Learned estimates of DFT results.

We ran ML-r2SCAN with hybrid band edges on a La₀.₆Mg₀.₄O₁.₃ gate dielectric on GaN (remark: a learned potential made the glass; this method failed a lab check) and found that its electron injection barrier is 1.56 eV. We ran ML-r2SCAN with hybrid band edges on a Zr₀.₁Ti₀.₉O₂ gate dielectric on single-layer WS₂ (remark: a learned potential made the glass; this method failed a lab check) and found that its electron injection barrier is 0.06 eV. We ran ML-r2SCAN with hybrid band edges on amorphous Al0.5Si0.5N1.17 on GaN (remark: a learned potential made the glass; this method failed a lab check) and found that its electron injection barrier is 1.60 eV. When a Ta₀.₅Ge₀.₅O₁.₆₄N₀.₄₁ gate dielectric on GaN is calculated with ML-r2SCAN with hybrid band edges (remark: a learned potential made the glass; this method failed a lab check), the electron injection barrier is 1.13 eV. We ran ML-r2SCAN with hybrid band edges on a Si₀.₃Hf₀.₇O₂ gate dielectric on Ge (remark: a learned potential made the glass; this method failed a lab check) and found that its electron injection barrier is 3.13 eV. When amorphous Ga0.9Y0.1O1.5 on SiGe3 is calculated with ML-r2SCAN with hybrid band edges (remark: a learned potential made the glass; this method failed a lab check), the electron injection barrier is 0.25 eV. We ran ML-r2SCAN with hybrid band edges on an AlScO₃ gate dielectric on GaP (remark: a learned potential made the glass; this method failed a lab check) and found that its electron injection barrier is 1.72 eV. When a Ba₀.₆Zr₀.₄O₁.₄ gate dielectric on single-layer MoTe₂ is calculated with ML-r2SCAN with hybrid band edges (remark: a learned potential made the glass; this method failed a lab check), the electron injection barrier is 2.91 eV. When a Si₀.₈Sm₀.₂O₁.₉ gate dielectric on 4H-SiC is calculated with ML-r2SCAN with hybrid band edges (remark: a learned potential made the glass; this method failed a lab check; 4f levels left out), the electron injection barrier is 2.39 eV. When amorphous Mg0.7Ho0.3O1.15 on Ge is calculated with ML-r2SCAN with hybrid band edges (remark: a learned potential made the glass; this method failed a lab check; 4f levels left out), the electron injection barrier is 2.45 eV. When amorphous Nb0.9Al0.1O2.4 on SiGe3 is calculated with ML-r2SCAN with hybrid band edges (remark: a learned potential made the glass; this method failed a lab check), the electron injection barrier is 0.70 eV. When a La₀.₉Sc₀.₁O₁.₅ gate dielectric on Ge is calculated with ML-r2SCAN with hybrid band edges (remark: a learned potential made the glass; this method failed a lab check), the electron injection barrier is 2.77 eV.